A fitted model's guesses for real and hypothetical materials:

When a film of crystalline Zr<sub>3</sub>ScN<sub>4</sub> on amorphous HfO<sub>2</sub> is calculated with ML-r²SCAN (remark: a learned potential made the glass), the unrelaxed W<sub>sep</sub> is 2.2 J/m^2.

When K<sub>3</sub>SbS<sub>4</sub> (R3c) is calculated with ML-r²SCAN, the high-frequency dielectric constant ε<sub>∞</sub> (r2SCAN) is 3.6.

When a single Fe ↔ Sn site swap in Tm₃FeSn₃ (C2/m) (charge: 0) is calculated with ML-r²SCAN, the antisite pair formation energy (nearby sites) is 1.6 eV.

When Dy<sub>2</sub>CaTe<sub>4</sub> (I-42d) is calculated with ML-HSE (remark: without LO-TO splitting), the highest phonon wavenumber at q = 0 (without LO–TO splitting) is 168 cm⁻¹.

We ran ML-DD-RSH-CAM on Li<sub>Mg</sub> in TiMgO<sub>3</sub> (R3c) (remark: further charges may be stable) and found that its (1−/0) thermodynamic transition level above the valence band edge is 1.8 eV.

When MnCo2F6 (P42/mnm) is calculated with ML-r2SCAN+U (remark: without LO-TO splitting), the highest phonon wavenumber at q = 0 (without LO–TO splitting) is 507 cm⁻¹.

We ran ML-r2SCAN+rVV10 with HSE06 band edges on the YGa<sub>2</sub>(10-11)/Ag<sub>2</sub>BaGeS<sub>4</sub>(100) interface (remark: this method failed a lab check) and found that its n-type Schottky barrier height is 0.8 eV.

We ran ML-r2SCAN, quasi-harmonic to first order on TiScSi (P-62m) and found that its mean linear thermal expansion coefficient at room temperature from r2SCAN is 9 ppm/K.

When monolayer phosphorene on Ti3C2Cl2 is calculated with ML-r2SCAN+rVV10, the unrelaxed work of adhesion is 0.3 J/m^2.

We ran ML-r2SCAN with HSE06's shift on amorphous Ge<sub>0.93</sub>S<sub>0.07</sub> (remark: a learned potential made the glass; this method failed a lab check) and found that its estimated optical band gap E<sub>g</sub> from the Tauc plot is 0.4 eV.

When monolayer PbI2 on Zn(0001) is calculated with ML-r2SCAN+rVV10, the unrelaxed work of adhesion is 0.3 J/m^2.

When the (001) surface plane of W<sub>3</sub>Y<sub>2</sub>Si<sub>4</sub> (P2<sub>1</sub>/c) is calculated with ML-GGA-PBEsol, the work function φ is 3.7 eV.